Predictions of a model fitted to DFT for materials that may not exist.

* bilayer ScBr3: ML-r2SCAN+rVV10 (remark: this method failed a lab check) work of adhesion 0.179 J/m²
* bilayer ThNBr: ML-r2SCAN+rVV10 (remark: this method failed a lab check) work of adhesion 0.368 J/m²
* Li2Pt(OH)6 in bilayer form: ML-r2SCAN+rVV10 (remark: this method failed a lab check) work of adhesion 0.720 J/m²
* Au2I3O10 in bilayer form: ML-r2SCAN+rVV10 (remark: this method failed a lab check) work of adhesion 0.686 J/m²
* bilayer NiTeO2: ML-r2SCAN+rVV10 (remark: this method failed a lab check) work of adhesion 0.447 J/m²
* Ta5As2Te4 in bilayer form: ML-r2SCAN+rVV10 (remark: this method failed a lab check) work of adhesion 0.387 J/m²
* MgF2 in bilayer form: ML-r2SCAN+rVV10 (remark: this method failed a lab check) work of adhesion 0.313 J/m²
* VOBr2 in bilayer form: ML-r2SCAN+rVV10 (remark: this method failed a lab check) work of adhesion 0.235 J/m²
* Al2Ge2S5(SH)4 in bilayer form: ML-r2SCAN+rVV10 (remark: this method failed a lab check) work of adhesion 0.250 J/m²
* PdS2 in bilayer form: ML-r2SCAN+rVV10 (remark: this method failed a lab check) work of adhesion 0.400 J/m²
* In2Se5 in bilayer form: ML-r2SCAN+rVV10 (remark: this method failed a lab check) work of adhesion 0.317 J/m²
* TaCa2Te3 in bilayer form: ML-r2SCAN+rVV10 (remark: this method failed a lab check) work of adhesion 0.337 J/m²
* bilayer Nb2CuF12: ML-r2SCAN+rVV10 (remark: this method failed a lab check) work of adhesion 0.286 J/m²
* AlS2 in bilayer form: ML-r2SCAN+rVV10 (remark: this method failed a lab check) work of adhesion 0.283 J/m²
* NiTe in bilayer form: ML-r2SCAN+rVV10 (remark: this method failed a lab check) work of adhesion 0.607 J/m²
* bilayer HfNBr (group 59): ML-r2SCAN+rVV10 (remark: this method failed a lab check) work of adhesion 0.254 J/m²